# Output of a DFT surrogate for known or invented materials

GaAs0.375P0.625/In0.625Al0.375As0.375P0.625 on In0.6875Al0.3125P(110)
functional: ML-HSE06 with spin–orbit coupling
estimated band gap of the first layer: 1.18 eV

Heusler NbNi$_{2}$Al
functional: ML-r²SCAN
density of states at the Fermi energy: 0.565 per eV per atom